About these data: all values are estimated by a machine-learned model of the named method and are neither calculated nor measured. Some random noise has been added.

The work of separation obtained with ML-r2SCAN for the Ba(110)/TiC(110) (rock salt structure) stack with an amount of Si equivalent to 1.33 ML between the layers (remark: not checked against measurements) is about 1.89 J/m2.
Next is an interstitial Mo atom at the Ti5Si3/Ge(001) interface (remark: an idealized interface), where ML-r2SCAN puts the interface segregation energy (lowest-energy interface site minus semiconductor bulk site) at -3.8 eV.
Our ML-HSE06 estimate of the defect-pair binding energy (all species neutral, positive for attraction) for Sb on the Si sublattice as a nearest neighbour of Sc on the Ge sublattice in SiGe, ordered as zinc blende (the real alloy is random) is 2.0 eV.
Result for interstitial Cl in the interfacial region of Ru/Si(111) (remark: an idealized interface), ML-r2SCAN level, segregation energy (dopant energy at the best interface site minus that inside the semiconductor): -3.4 eV.
In the case of Cu at an interstitial site at the buried interface of Lu (hcp)-covered Si(111) (remark: an idealized interface), the segregation energy (dopant energy at the best interface site minus that inside the semiconductor) from ML-r2SCAN is -1.87 eV.
The entry for one Fe atom in an interstitial position directly beside one Si atom in place of a host Ge atom in Ge (Fd-3m) records the ML-HSE06 neutral binding energy (referenced to the two isolated neutral defects, positive if pairing is favoured) as 0.2 eV.
Result for Si with Co at an interstitial site sitting right next to Ca substituting for Si, ML-HSE06 level, pair binding strength (energy by which the neutral pair lies below its separate neutral constituents): 2.3 eV.
Turning to a substitutional B atom at the boundary between SiGe(110) and a film of Lu (remark: an idealized interface), the ML-r2SCAN segregation energy (minimum dopant energy over interface sites minus its energy within the semiconductor) amounts to about -0.91 eV.
Our ML-HSE06 estimate of the binding energy (separated minus paired, all defects neutral) for a pair of adjacent defects in Si2N2O (Cmc21) comprising an interstitial Co atom and one Nb atom in place of a host N atom is 1.1 eV.
What does ML-r2SCAN+rVV10 give for the separation energy per unit area (after relaxation, impurity kept on the side that minimizes the energy) of CuPd(110) deposited over 0.33 ML of Al on ZnGa2O4(001) (spinel structure) (remark: this method failed a lab check: a work of adhesion's change between two substrates)? 2.4 J/m2.
Result for one H atom in an interstitial position in the first coordination shell of a single Sb atom replacing C in 3C-SiC, ML-HSE06 level, neutral-state binding energy: 0.17 eV.
The table lists the ML-r2SCAN energy of segregation (dopant at the optimal interface site minus dopant in the semiconductor) for one P atom in place of a host Si atom in the interfacial region of NbH2 (relaxed from COD 9009022)/Si(110) (remark: an idealized interface) as -0.9 eV.
Checked the ML-r2SCAN+rVV10 film-substrate work of separation (including relaxation, with the impurity remaining on the surface where it is more stable) for Cu(111) on CaO(001) (rock salt structure) with B at 8.8 atoms per nm² trapped beneath the film (remark: this method failed a lab check: a work of adhesion's change between two substrates) and got 1.8 J/m².
For one Ba atom in place of a host Ce atom and the Zr_Ce substitutional defect side by side in fluorite CeO2, we find the ML-HSE06 pair binding energy (neutral charge states, negative if unbound) to be 3.0 eV.
